Please note that all values here are machine-learned estimates of the indicated method's results, not actual calculations or measurements. Some random noise has been added.

For an overlayer of Ag(111) on scheelite-type CaMoO4(112) with F at 1/3 monolayer coverage at the buried interface (remark: not checked against measurements), ML-estimated r2SCAN gives the work of adhesion (energy per area to part the interface into relaxed surfaces, leaving the impurity where the energy is lower) as 0.98 J/m2.
Method: ML-estimated r2SCAN; property: relaxed separation energy per unit area; structure: Re(0001) deposited over 7.3e14 atoms/cm² of Cl on tungsten carbide-type MoC(10-10) (remark: not checked against measurements); value: about 0.0 J/m2.
Evaluating the interfacial work of separation (both surfaces relaxed, impurity retained by the one that binds it more strongly) for a film of Al(001) on TiSi2(111) (C54 structure) with B at a dose of 3.7e14 cm^-2 at the interface (remark: not checked against measurements) with ML-estimated r2SCAN gives 1.72 J/m2.
For rock salt-type LiF(110) coated with Nb(110), with a sheet density of 7.5e14 F atoms per cm² at the boundary (remark: this method failed a lab check: a work of adhesion's change between two substrates), the relaxed work of separation (impurity left on the energetically preferred surface) at the ML-estimated r2SCAN+rVV10 level of theory is 0.8 J/m2.
We consider the In(101)/tetragonal zirconia-type HfO2(101) boundary decorated with 5.4 atoms of Ti per square nanometre (remark: not checked against measurements), for which the ML-estimated r2SCAN relaxed separation work (lower of the values for leaving the impurity on the film or on the substrate) is 0.7 J/m2.
The table lists the ML-estimated r2SCAN+rVV10 relaxed separation energy per unit area for an interface holding 0.62 ML of S between Os(0001) and RuSi(110) (caesium chloride structure) (remark: this method has passed no lab check, and failed one on pairs that react) as about 0.8 J/m2.
At the ML-estimated r2SCAN level, the relaxed interfacial work of separation for a layer of Co(0001) on a substrate of N-ended δ-MoN-type MoN(11-20) with 6.3 O atoms per square nanometre sandwiched between them (remark: not checked against measurements) is 0.84 J/m².
With exchange and correlation described by ML-estimated r2SCAN+rVV10, the work of separation (relaxed, with the impurity staying on whichever surface gives the lower energy) for the Sc(0001)/CrB-type VB(111) interface after the addition of 1.3e15 atoms/cm² of O (remark: this method has passed no lab check, and failed one on pairs that react) is 2.45 J/m2.
Based on ML-estimated r2SCAN+rVV10, the relaxed separation energy per unit area for Ag(111) on Ca-ended orthorhombic perovskite-type CaTiO3(010) with O at an areal density of 13.8 nm^-2 trapped beneath the film (remark: this method failed a lab check: a work of adhesion's change between two substrates) is estimated at about 1.6 J/m².
